Estimated by a model fitted to DFT

Calculations on the interface between NiAl(110) and orthorhombic perovskite-type YAlO₃(010) with ML-estimated r²SCAN+rVV10 (remark: this method failed a lab check: a work of adhesion's change between two substrates) yield a W_sep of 2 J/m².
Calculations on orthorhombic Cu₂SnTe₃(101)/zircon-type CaCrO₄(100) with ML-estimated r²SCAN+rVV10 (remark: this method failed a lab check: work of separation) yield a W_sep of 0.5 J/m².
With ML-estimated r²SCAN+rVV10, we obtain for α-Pt₂Si(112)/cubic PdCu₃(100) a W_sep of 3.2 J/m².
Calculations on rutile IrO₂(100)/cubic CdTe(100) with ML-estimated r²SCAN+rVV10 (remark: this method failed a lab check: work of separation) yield a W_sep of 1.3 J/m².
With ML-estimated r²SCAN+rVV10, we obtain for F-43m GaN(110) on P63/mmc BN(0001) a W_sep of 0.3 J/m².
With ML-estimated r²SCAN+rVV10, we obtain for fcc Co(111)/c-BN(111)A (remark: this method failed a lab check: work of separation) a W_sep of 3.8 J/m².
Calculations on tetragonal WSi₂(001)/hexagonal HfB₂(10-11) with ML-estimated r²SCAN+rVV10 yield a W_sep of 3.4 J/m².